Machine-learning estimates, not calculations

Task: estimate the ML-predicted r2SCAN+rVV10 result for Pnma Nb₂C(011) on an I4₁/amd Sn(100) substrate.
Answer: W_sep 2.33 J/m²